Estimated by a model fitted to DFT

ML-r2SCAN+rVV10 run on orthorhombic Zr₂Se (100) on top of rhombohedral Bi₂Se₃ (0001) (remark: this method failed a lab check: work of separation) finished: work of separation = 1.31 J/m2
ML-r2SCAN+rVV10 run on hexagonal Ru (0001) on top of cubic PbF₂ (111) (remark: this method failed a lab check: work of separation) finished: work of separation = 0.89 J/m2
ML-r2SCAN+rVV10 run on cubic PtAl (110) on top of orthorhombic GeAsSe (001) (remark: this method failed a lab check: work of separation) finished: work of separation = 0.95 J/m2
ML-r2SCAN+rVV10 run on Pnnm PtGe2(101) on I-42d CuAlS2(110) (remark: this method failed a lab check: work of separation) finished: work of separation = 0.92 J/m2
ML-r2SCAN+rVV10 run on hexagonal Ti₃Al (20-21) on top of rhombohedral CaSnF₆ (01-12) (remark: this method failed a lab check: work of separation) finished: work of separation = 2.58 J/m2
ML-r2SCAN+rVV10 run on cubic HfRu (110) on top of cubic ScN (100) (remark: this method failed a lab check: work of separation) finished: work of separation = 2.17 J/m2
ML-r2SCAN+rVV10 run on orthorhombic PbCl₂ (001) on top of cubic SnTe (111) finished: work of separation = 0.37 J/m2
ML-r2SCAN+rVV10 run on cubic Li (100) on top of tetragonal TiSb₂ (110) finished: work of separation = 1.68 J/m2
ML-r2SCAN+rVV10 run on P6/mmm ZrB2(10-11) on Pnma HfSi(110) finished: work of separation = 3.14 J/m2
ML-r2SCAN+rVV10 run on cubic TiTc (111) on top of cubic CaF₂ (110) (remark: this method failed a lab check: work of separation) finished: work of separation = 1.16 J/m2
ML-r2SCAN+rVV10 run on cubic InP (100) on top of orthorhombic Rh₂S₃ (100) finished: work of separation = 1.55 J/m2
ML-r2SCAN+rVV10 run on rhombohedral Pt₃Te₄ (0001) on top of monoclinic NbAs₂ (20-1) finished: work of separation = 0.83 J/m2
ML-r2SCAN+rVV10 run on Fm-3m Be2C(111) on P-62m CaAgP(10-10) finished: work of separation = 1.13 J/m2
ML-r2SCAN+rVV10 run on cubic Cu (100) on top of cubic PdGa (110) finished: work of separation = 2.65 J/m2
ML-r2SCAN+rVV10 run on tetragonal V₈N (100) on top of tetragonal ThCl₄ (001) (remark: this method failed a lab check: work of separation) finished: work of separation = 1.28 J/m2
ML-r2SCAN+rVV10 run on cubic ScPt₃ (110) on top of cubic MgAl₂O₄ (110) (remark: this method failed a lab check: work of separation) finished: work of separation = 1.8 J/m2
ML-r2SCAN+rVV10 run on hexagonal Zr (0001) on top of orthorhombic Bi₂SiO₅ (100) (remark: this method failed a lab check: work of separation) finished: work of separation = 4.57 J/m2
ML-r2SCAN+rVV10 run on cubic TbAs (100) on top of cubic Ti₃AlC (110) finished: work of separation = 2.54 J/m2
ML-r2SCAN+rVV10 run on cubic SrTl (110) on top of tetragonal Na₂HgO₂ (110) (remark: this method failed a lab check: work of separation) finished: work of separation = 1.02 J/m2
ML-r2SCAN+rVV10 run on cubic FeCo (110) on top of hexagonal La (0001) finished: work of separation = 3.19 J/m2
ML-r2SCAN+rVV10 run on tetragonal ZrSiSe (001) on top of cubic Pt (100) finished: work of separation = 1.6 J/m2
ML-r2SCAN+rVV10 run on Cmcm SnSe(010) on I-42d CdSnAs2(100) finished: work of separation = 0.27 J/m2
ML-r2SCAN+rVV10 run on I4/mmm TaNi2(001) on Im-3m Na(110) finished: work of separation = 1.73 J/m2
ML-r2SCAN+rVV10 run on tetragonal Pt₂Si (100) on top of orthorhombic FeSi₂ (110) (remark: this method failed a lab check: work of separation) finished: work of separation = 3.1 J/m2
ML-r2SCAN+rVV10 run on cubic Pd₃Sn (110) on top of hexagonal SrAg₅ (0001) finished: work of separation = 2.67 J/m2
ML-r2SCAN+rVV10 run on Pnma SrHfO3(010) on Pm-3m KTaO3(110) finished: work of separation = 1.32 J/m2
ML-r2SCAN+rVV10 run on tetragonal CoPt (101) on top of tetragonal Sr₂ZnN₂ (001) (remark: this method failed a lab check: work of separation) finished: work of separation = 1.25 J/m2
ML-r2SCAN+rVV10 run on cubic LaMg (100) on top of hexagonal Cr₂AlC (0001) finished: work of separation = 2.82 J/m2
ML-r2SCAN+rVV10 run on monoclinic TiO (20-1) on top of hexagonal YGa₂ (0001) finished: work of separation = 1.96 J/m2
ML-r2SCAN+rVV10 run on cubic Xe (110) on top of tetragonal AcOCl (001) finished: work of separation = 0.15 J/m2
ML-r2SCAN+rVV10 run on P63/mmc Ta2AlC(0001) on P63mc GaN(10-10) (remark: this method failed a lab check: work of separation) finished: work of separation = 3.99 J/m2
ML-r2SCAN+rVV10 run on P6/mmm TaB2(0001) on P4/mbm V3B2(110) finished: work of separation = 6.34 J/m2